Within ML-r²SCAN+rVV10, ordered Cs<sub>1.5</sub>K<sub>1.5</sub>TlI<sub>4</sub> (space group C2/m) is found to have a hole mass of 3 m_e.
BeSiAs<sub>2</sub> (space group Pbcm) (carriers: holes) was studied in ML-HSE06 with spin-orbit coupling where it matters, averaged at 300 K, over all directions, where its mean hole mass in HSE06 equals 0.4 mₑ.
KAgB<sub>12</sub>H<sub>12</sub> (space group P1) was studied in ML-r2SCAN, where its hole mass equals 6 m_e.
Within ML-r²SCAN+rVV10, C14H10BrN3O3S (space group P-1) is found to have a hole mass of 8 m_e.